Estimates, from a fitted model

For each compound: ML-estimated a-axis lattice constant [Å]; ML-estimated average atomic volume [Å³]; ML-estimated Young modulus [GPa]; ML-estimated thermal conductivity [W/m·K]
Gd<sub>2</sub>Se<sub>7</sub>Ru<sub>2</sub> (Fd-3m, No. 227), 9.93 21.6 100 1.62
Y0.82Sr0.18CoO3 (R-3c), 7.32 10.50 250 4.29
KCaNi2I7 (Fd-3m), 10.21 34.8 20 0.63
TmSc6S8 (R-3), 8.01 18.86 130 16.3
CdGd<sub>2</sub>Se<sub>4</sub> (Fd-3m, No. 227), 11.69 28.3 51 1.80
ErRh4Al8 (I4/mmm), 8.71 15.45 210 20.7
Br<sub>3</sub>CsF<sub>4</sub>W<sub>3</sub> (P31c, No. 159), 8.12 23.9 26 1.28
GdFe<sub>6</sub>Si<sub>6</sub> (P6/mmm, No. 191), 5.780 12.86 280 6.8
NaCdP (P6<sub>3</sub>/mmc, No. 194), 4.575 21.8 60 2.43
RbTaBr6 (R-3), 9.13 33.1 13 0.55
Gd<sub>0.7</sub>Ce<sub>0.3</sub>Ni<sub>3</sub> (R-3m, No. 166), 4.971 14.62 140 9.3
Mg<sub>2</sub>MnSb<sub>2</sub> (P-3m1, No. 164), 4.619 25.2 62 2.60
Tb2GaSbO7 (Fd-3m), 10.35 12.06 240 2.24
Ce<sub>0.1</sub>Zr<sub>1.9</sub>Sb (I4/mmm, No. 139), 8.05 22.7 140 4.77
SrGaGeH (P3m1, No. 156), 4.232 19.58 90 4.18
LiCuAlP2O11 (P61), 8.16 13.41 59 2.98
SrBe<sub>2</sub>FeH<sub>8</sub> (P-3m1, No. 164), 5.428 8.75 90 3.39
Sr2SiB2O7 (P-421m), 7.21 11.24 180 3.61
NaTl<sub>2</sub>Au<sub>6</sub>W (Fm-3m, No. 225), 10.10 19.31 66 10.3
SrSiAu (P6<sub>3</sub>/mmc, No. 194), 4.392 24.1 80 14.6
Ba<sub>3</sub>MnO<sub>3</sub> (P6<sub>3</sub>/m, No. 176), 8.51 22.3 63 1.14
BaTiCu<sub>4</sub>As<sub>4</sub>O<sub>17</sub> (P42<sub>1</sub>2, No. 90), 9.22 12.93 100 2.04
Re0.48Fe0.52 (P63/mmc), 2.852 12.79 380 29.7
Sn<sub>4.008</sub>P<sub>2.774</sub>Si<sub>0.146</sub> (R-3m, No. 166), 5.274 23.4 80 13.6